# Machine-learning estimates for known or invented materials (not first-principles results)

LaNb₂Co₉ (Pbca, no. 61), cobalt vacancy migration, path: the easiest by ML-r2SCAN on a learned potential's paths -> E_mig 1.2 eV
(213̄1) MoMnGaC surface (P6̄m2, no. 187) by ML-r²SCAN -> work function φ 4.2 eV
CoSO₄ (Pnma, no. 62) by ML-r2SCAN+U (remark: without LO-TO splitting) -> highest-frequency Γ mode without LO–TO splitting 1239 cm^-1
cubic SrSe(100) contacted by D88 Ti₅Si₃(101̄0) by ML-r2SCAN+rVV10 with HSE06 band edges (remark: this method failed a lab check) -> Schottky barrier Φ_n 0.2 eV
half-Heusler LiMgAs by ML-r²SCAN -> low-frequency dielectric constant 11
interface of GaAs₁₋ₓSbₓ (x = 0.125) with Si₀.₄₆₈₇₅Ge₀.₄₀₆₂₅Sn₀.₁₂₅ on Si₀.₃₇₅Ge₀.₆₂₅(001) by ML-HSE06 with spin–orbit coupling (remark: this method failed a lab check) -> conduction band step from GaAs₀.₈₇₅Sb₀.₁₂₅ to Si₀.₄₆₈₇₅Ge₀.₄₀₆₂₅Sn₀.₁₂₅ -0.1 eV
In0.75Al0.25P0.9375Sb0.0625/CdS on Si0.25Ge0.75(001) by ML-HSE06 with spin–orbit coupling (remark: this method failed a lab check) -> conduction band step from In₀.₇₅Al₀.₂₅P₀.₉₃₇₅Sb₀.₀₆₂₅ to CdS -0.7 eV
(114) Ce₃Mn₄Ge₄ surface (Immm, no. 71) by ML-r²SCAN -> work function φ 3.5 eV
Pa₂Ta₄Cd₆O₂₁ (R3m, no. 160) by ML-r²SCAN -> ion-clamped dielectric constant (r²SCAN) 5.1
Na/AlN(0001̄) interface by ML-r2SCAN with HSE06 band edges (remark: this method failed a lab check) -> Schottky barrier Φ_n 3.9 eV
PtSe₂ monolayer on a VN(100) electrode by ML-r2SCAN+rVV10 -> unrelaxed interfacial cleavage energy 0.8 J/m²
Ag₂MnTeS₄ (Pmn2₁, no. 31) by ML-r²SCAN -> bulk modulus 43 GPa